Machine-learning estimates, not calculations

ML-predicted HSE06 hybrid DFT gives a nickel–cadmium defect pair (NiAl–CdAl) in theta-Al2O3 [C2/m] a binding energy (positive if they attract) (between neutral defects) of 0.55 eV. ML-predicted HSE06 hybrid DFT predicts that vanadium diffusing interstitially in 3C-SiC (2+ charge state) has a migration barrier of 2.89 eV. estimated HSE06 hybrid DFT gives a manganese–silver defect pair (Mn_i–Ag_Si) in Si (remark: shallow levels aren't counted) a transition level below conduction band (+1/0) of 0.81 eV. ML-HSE06 hybrid DFT gives a phosphorus–lithium defect pair (PO–LiGa) in monoclinic Ga2O3 (remark: shallow levels aren't counted) a transition level above valence band (+1/-1) of 2.96 eV. ML-r2SCAN meta-GGA gives I migration by the vacancy mechanism in HfO2 [Pca21] (polar orthorhombic, on O's site, paired with a vacancy of O, charge +3) a migration barrier of 2.1 eV. ML-r2SCAN meta-GGA predicts that iron diffusing interstitially in rhombohedral LaAlO3 (3+ charge state) has a migration barrier of 2.14 eV. estimated HSE06 hybrid DFT predicts that a lithium–titanium defect pair (Li_i–Ti_La) in hexagonal La2O3 [P-3m1] (remark: shallow levels aren't counted) has a transition level above valence band (0/-1) of 5.14 eV. ML-estimated HSE06 hybrid DFT gives Ga on Ge's site next to interstitial K in alpha-quartz GeO2 [P3121] a binding energy (positive if they attract) (Ga_Ge(0) + K_i(+1) → Ga_Ge–K_i(+1)) of 0.5 eV. ML-HSE06 hybrid DFT gives tantalum diffusing interstitially in zircon-type ZrSiO4 (2+ charge state) a migration barrier of 0.53 eV. ML-estimated HSE06 hybrid DFT gives a lutetium–aluminum defect pair (LuSi–AlSi) in beta-Si3N4 (remark: shallow levels aren't counted) a transition level above valence band (-1/-2) of 1.76 eV. estimated HSE06 hybrid DFT predicts that S on O's site next to Sc on Zr's site in HfZrO4 [Pc] (an ordered alloy) (remark: shallow levels aren't counted) has a transition level above valence band (+5/+3) of 1.26 eV. surrogate HSE06 hybrid DFT gives a chromium–chlorine defect pair (Cr_i–Cl_O) in ceria (CeO2) [Fm-3m] a binding energy (positive if they attract) (Cl_O(+1) + Cr_i(0) → Cl_O–Cr_i(+1)) of 0.34 eV. ML-predicted r2SCAN meta-GGA gives cadmium diffusing interstitially in ordered zinc-blende SiGe (1+ charge state) a migration barrier of 0.66 eV. ML-estimated HSE06 hybrid DFT gives a carbon–beryllium defect pair (C_i–Be_Al) in AlN (remark: shallow levels aren't counted) a transition level above valence band (-2/-3) of 4.68 eV. ML-estimated HSE06 hybrid DFT predicts that a carbon–chlorine defect pair (C_i–Cl_Se) in 2H-WSe2 [P6_3/mmc] has a binding energy (positive if they attract) (Cl_Se(+1) + C_i(+1) → Cl_Se–C_i(+2)) of -0.08 eV. ML-estimated HSE06 hybrid DFT predicts that vanadium in an interstitial position adjacent to a tin vacancy defect in rutile SnO2 [P4_2/mnm] has a binding energy (positive if they attract) (v_Sn(-2) + vanadium_i(+2) → v_Sn–vanadium_i(0)) of 6.12 eV.